Estimates for ideal, clean interfaces

surrogate r2SCAN+rVV10 gives a TiRu(110) (Pm-3m)/PdTe(0001) (P6_3/mmc) junction an ideal work of separation (W_sep) of 3.3 J/m^2. surrogate r2SCAN+rVV10 predicts that a RuO2(101) (P4_2/mnm)/RbF(100) (Fm-3m) junction (remark: this method failed a lab check: work of separation) has an ideal work of separation (W_sep) of 0.5 J/m^2. surrogate r2SCAN+rVV10 predicts that an InF3(10-14) (R-3c)/RbH(110) (Fm-3m) junction has an ideal work of separation (W_sep) of 1.7 J/m^2. surrogate r2SCAN+rVV10 gives a V3Si(100) (Pm-3n)/OsSi(110) (P2_13) junction (remark: this method failed a lab check: work of separation) an ideal work of separation (W_sep) of 4.4 J/m^2.